Values estimated by a neural network for materials that may not exist (not simulated directly).

SrCa(SO3)2 (Pna21) / ML-r2SCAN+U / mean electron effective mass: 3 electron masses
N14H16O4S (P-1) / ML-r2SCAN+rVV10 / mean electron effective mass: 10 electron masses
triclinic BiCu$_2$LiS$_3$ (No. 2) / ML-r2SCAN meta-GGA / mean electron effective mass: 0.5 electron masses
orthorhombic CdCl$_6$Na$_2$Sn (No. 33) / ML-r2SCAN+rVV10 / mean electron effective mass: 1.1 electron masses
triclinic C$_{36}$H$_{42}$O$_2$ (No. 2) / ML-r2SCAN+rVV10 / mean electron effective mass: 7 electron masses
orthorhombic Ca$_4$Ga$_6$O$_{13}$ (No. 45) / ML-HSE06 with spin-orbit coupling where it matters, over all directions / mean electron effective mass: 0.4 electron masses
monoclinic Sb$_2$Se$_6$TiTl$_2$ (No. 12) / ML-r2SCAN+rVV10 / mean electron effective mass: 2.4 electron masses
Rb2SnI2Br4 (I4/m) / ML-r2SCAN+rVV10 / mean electron effective mass: 0.4 electron masses
orthorhombic Br$_7$KSr$_3$ (No. 63) / ML-r2SCAN+rVV10 / mean electron effective mass: 0.4 electron masses
hexagonal Ba$_3$La$_2$O$_9$Se (No. 186) / ML-r2SCAN+U / mean electron effective mass: 1.0 electron masses
tetragonal Ge$_7$In$_2$O$_{17}$ (No. 141) / ML-r2SCAN meta-GGA / mean electron effective mass: 0.28 electron masses
cubic CeCs$_4$F$_{12}$MoNa$_2$ (No. 225) / ML-r2SCAN+U+rVV10 / mean electron effective mass: 28 electron masses
KAg2TaSe4 (Ama2) / ML-r2SCAN+rVV10 / mean electron effective mass: 1.7 electron masses
monoclinic GaHf$_3$NaO$_8$ (No. 8) / ML-r2SCAN+U / mean electron effective mass: 0.6 electron masses
triclinic Ag$_2$H$_{24}$N$_{14}$O$_4$S$_4$Te$_4$ (No. 2) / ML-r2SCAN+rVV10 / mean electron effective mass: 1.1 electron masses
rhombohedral F$_{16}$Fr$_2$Ga$_4$LiTb (No. 166) / ML-r2SCAN meta-GGA / mean electron effective mass: 0.6 electron masses
tetragonal ordered Mg$_{0.25}$Cd$_{0.75}$S (No. 115) / ML-r2SCAN meta-GGA / mean electron effective mass: 0.21 electron masses
orthorhombic B$_2$Br$_4$ (No. 61) / ML-r2SCAN+rVV10 / mean electron effective mass: 1.6 electron masses
monoclinic CuNaS$_3$Sn (No. 8) / ML-r2SCAN+rVV10 / mean electron effective mass: 0.23 electron masses
tetragonal Ag$_4$Hg$_3$S$_7$Ti (No. 121) / ML-r2SCAN meta-GGA / mean electron effective mass: 0.17 electron masses
monoclinic Ge$_2$Na$_4$PbS$_6$ (No. 5) / ML-r2SCAN+rVV10 / mean electron effective mass: 0.7 electron masses
orthorhombic Cs$_2$PdTe$_2$ (No. 55) / ML-r2SCAN+rVV10 / mean electron effective mass: 0.8 electron masses
monoclinic Na$_2$PaSc$_2$Se$_6$ (No. 5) / ML-r2SCAN+rVV10 / mean electron effective mass: 1.8 electron masses
tetragonal Hf$_{16}$Mg$_{16}$O$_{47}$Se (No. 139) / ML-r2SCAN, over all directions / mean electron effective mass: 0.9 electron masses
triclinic C$_8$H$_{19}$NO$_8$ (No. 2) / ML-r2SCAN+rVV10 / mean electron effective mass: 7 electron masses
C6H4CdNO5P (P2_1/c, No. 14) / ML-r2SCAN+rVV10 / mean electron effective mass: 7 electron masses
monoclinic I$_4$InNaTl$_2$ (No. 10) / ML-r2SCAN+rVV10 / mean electron effective mass: 0.3 electron masses
trigonal lead perrhenate (No. 157) / ML-HSE06 with spin-orbit coupling where it matters, over all directions / mean electron effective mass: 3 electron masses
triclinic Co$_4$CuLi$_6$O$_{10}$ (No. 1) / ML-r2SCAN meta-GGA / mean electron effective mass: 11 electron masses
monoclinic Cl$_3$H$_{32}$I$_{21}$N$_8$Pb$_8$ (No. 4) / ML-HSE06 with spin-orbit coupling where it matters, over all directions / mean electron effective mass: 0.6 electron masses
trigonal K$_2$P$_2$S$_6$Sn (No. 147) / ML-r2SCAN+rVV10 / mean electron effective mass: 0.5 electron masses
orthorhombic Ag$_2$GeIn$_2$S$_6$ (No. 72) / ML-r2SCAN meta-GGA / mean electron effective mass: 0.25 electron masses